Predictions of a model fitted to DFT for materials that may not exist (not first-principles results)

Calculations on NdPt6 [Pm-3m] with ML-r2SCAN yield a plasma frequency of 4.96 eV.
With ML-r2SCAN, we obtain for amorphous Zr64N23Ir13 (remark: a learned potential made the glass) a formation energy of -0.97 eV/atom.